Q: What does ML-r2SCAN give for Y4Rh3Pd (P4/mmm)?
A: The K/G is 3.4.